Surrogate-model predictions for real and hypothetical materials (not calculations)

With ML-r2SCAN with HSE06's shift, we obtain for (La₂O₃)₀.₄₀₅(SiO₂)₀.₄₁₃(Al₂O₃)₀.₁₈₃ glass (remark: a learned potential made the glass; this method failed a lab check) a predicted Tauc gap of 5.97 eV. Calculations on cryolite-type CrF₆Na₃ with ML-HSE06 yield an electronic permittivity of 2.00. Calculations on Mg on the Ga site in gallium oxide (Ga₂O₃) in C2/m with ML-r2SCAN with HSE06 band edges (remark: further charges may be stable) yield a transition level above valence band (0/-1) of 1.18 eV. With ML-r2SCAN+rVV10, we obtain for amorphous Al42Si37Y21 oxynitride with 45% N (remark: a learned potential made the glass) a density of 3.55 g/cm³. With ML-r²SCAN, we obtain for La₅₂Ge₁₄Se₃₄ glass (at.%) (remark: a learned potential made the glass) a static dielectric constant of 23.8. With ML-HSE06 with spin–orbit coupling, we obtain for GaSb/MgSe0.9375Te0.0625 on GaSb(001) (remark: this method failed a lab check) an electron barrier from the first layer into the second of 0.32 eV. With ML-r²SCAN, we obtain for Ba2Y15Te2S5 in Cmc21 a predicted band gap of 0.00 eV. With ML-HSE06 with spin–orbit coupling, we obtain for In0.375Ga0.625As0.5625Sb0.4375/InAs on GaSb(001) (remark: this method failed a lab check) a hole barrier from the first layer into the second of 0.37 eV.